## MnGaO₃ (P1̄), neutral oxygen vacancy (V_{O}), O-rich
ML-r2SCAN+U results
defect formation enthalpy ΔHf: 3.89 eV

## R3̄m UO₂F₂(0001) contacted by Fm3̄m Al(111)
ML-r2SCAN+rVV10 with HSE06 band edges results
remark: this method failed a lab check
ΦBn: 0.75 eV

## Fm3̄m Mg₂Sn(110) contacted by Pm3̄n Nb₃Sn(110)
ML-r2SCAN+rVV10 with HSE06 band edges results
remark: this method failed a lab check
ΦBn: 0.13 eV

## Tm₂RhAl₈ (P4/mmm)
ML-r2SCAN meta-GGA results
remark: 4f levels left out
estimated energy band gap: 0.00 eV

## P63/mmc MoSe2(0001) on Cmcm KCuO2(010)
ML-r2SCAN+rVV10 with HSE06 band edges results
valence-band edge of the film above that of the substrate: 0.13 eV

## Al₀.₃₇₅Ga₀.₆₂₅As₀.₆₈₇₅P₀.₃₁₂₅/AlP, strained to In₀.₃₇₅Ga₀.₆₂₅As (001)
ML-HSE06 with spin–orbit coupling results
remark: this method failed a lab check
valence-band edge of the first layer above that of the second layer: 0.55 eV

## Pm3̄m ScPd₃(110)/Pm3̄m KMnF₃(100) interface
ML-r2SCAN+rVV10 results
remark: this method failed a lab check
interface separation energy: 1.43 J/m²

## Y₃W₂ (P4/mbm)
ML-r2SCAN+rVV10 results
heat of formation: 0.21 eV per atom

## Im3̄m W(110)/F4̄3m BeS(111)B interface
ML-r2SCAN+rVV10 results
remark: this method failed a lab check
interface separation energy: 2.03 J/m²

## Na4Hf2Ge3O12 (R-3c)
ML-r2SCAN meta-GGA results
me*: 0.46 m₀

## FeRhF₆ (P1̄)
ML-r2SCAN+U results
remark: without LO-TO splitting
highest optical phonon frequency at Γ: 600 cm⁻¹

## vanadium (P4₁32), Al at infinite dilution
ML-r2SCAN meta-GGA results
solution energy E_sol (elemental solute reference): -0.80 eV

## ordered Hg₀.₂₅Zn₀.₇₅S (Pmn2₁), (162) facet
ML-r2SCAN meta-GGA results
surface formation energy: 0.41 J/m²

## W₉Ge₄₂Se₄₉ glass
ML-r2SCAN with HSE06's shift results
remark: a learned potential made the glass; this method failed a lab check
estimated optical band gap (Tauc): 1.03 eV

## P2₁/c La₂SiO₅(100)/F4̄3m InP(110) heterojunction
ML-r2SCAN+rVV10 with HSE06 band edges results
valence-band edge of the film above that of the substrate: -2.46 eV

## P4̄m2 InGaSb₂(100) [zincblende (110)]/Fd3̄m ZnIn₂O₄(110) interface
ML-r2SCAN+rVV10 results
remark: this method failed a lab check
interface separation energy: 1.12 J/m²